All results below come from a machine-learned surrogate that estimates what the named method would give; none is a calculation or measurement. Some random noise has been added.

The entry for the defect in diamond-cubic Ge (No. 227) made by adding a single Mo interstitial to a monovacancy with two Be substituted in its first shell records the estimated HSE06 hybrid DFT neutral-interstitial binding energy as 2.6 eV.
The estimated HSE06 hybrid DFT functional places the E$_b$ for neutral pair from neutral constituents (> 0 is attractive) for the V$_\text{O}$–Fe$_\text{Sn}$ pair in α-SnO (P4/nmm, no. 129) at about 0.7 eV.
When Nb₃Ge on Ge(111) with the Sn-on-Ge substitution at the interface (remark: an idealized interface) is treated with estimated r2SCAN meta-GGA, the dopant segregation energy (positive if the dopant prefers the semiconductor interior to every interface site) is -0.2 eV.
In estimated HSE06 hybrid DFT, the total binding energy associated with the Ga3SnV cluster in Ge (remark: all defects neutral) is about 2.7 eV.
Turning to an interstitial Ti atom held at the dopant-decorated vacancy Zn3V in Ge, the estimated HSE06 hybrid DFT attachment energy (one extra neutral interstitial joining a neutral cluster, positive if bound) amounts to 1.89 eV.
If estimated HSE06 hybrid DFT is used for a single Ag interstitial held at a vacancy decorated with three Al on adjacent substitutional sites in germanium (Ge), the resulting incremental binding energy (separate cluster and interstitial minus the combined complex, all neutral) is about 2.8 eV.
For an interstitial F atom adjacent to substitutional S in α-Ge, the binding energy (positive if they attract) (between neutral defects) expected from estimated HSE06 hybrid DFT is 1.4 eV.
The table lists the estimated HSE06 hybrid DFT E_b (neutral defects, positive means attraction) for the Ag–N complex (Ag_{i}–N_{As}) in GaAs as 0.4 eV.
The estimated r2SCAN+rVV10 functional places the work of separation (relaxed separated slabs minus the joined interface, per unit area, with the impurity on its preferred side) for an overlayer of Cr(110) on β-silicon nitride-structured Si₃N₄(101̄0) with 7.3 O atoms per square nanometre at the buried interface (remark: this method failed its lab check) at 1.85 J/m^2.
At the estimated HSE06 hybrid DFT level, the interstitial trapping energy (energy before capture minus energy after, neutral charge states throughout) for a dopant-vacancy complex of composition NV in Si-I after capturing interstitial Cu is about 3.71 eV.
Using estimated r2SCAN meta-GGA, we find that the segregation energy per atom (most stable interface position minus a position inside the semiconductor) for the P-on-Ge substitution at the plane of contact between GdSi and Ge(001) (remark: an idealized interface) is about -3.0 eV.
For a system consisting of the Pd interstitial sitting between the VGe₂ film and the Si(001) surface (remark: an idealized interface), the estimated r2SCAN meta-GGA dopant segregation energy is about -1.6 eV.
Estimated r2SCAN meta-GGA segregation energy (dopant energy at the best interface site minus that inside the semiconductor) for substitutional Mg on the Si site at the interface that Si(001) forms with Rh₂Ge (remark: an idealized interface): -2.9 eV.
